Within ML-r²SCAN with HSE06 band edges, a film of Sb on N-terminated diamond(100) (remark: this method failed a lab check) is found to have an electron barrier height of 3.24 eV.
Within ML-r²SCAN with HSE06 band edges, Ru2P on H-terminated diamond(111) (remark: this method failed a lab check) is found to have an electron barrier height of 4.81 eV.
Within ML-r²SCAN with HSE06 band edges, a film of ErBi on c-BN(001) (remark: this method failed a lab check; 4f levels left out) is found to have an electron barrier height of 3.42 eV.
Within ML-r²SCAN with HSE06 band edges, Ti2AlN on diamond(110) (remark: this method failed a lab check) is found to have an electron barrier height of 4.38 eV.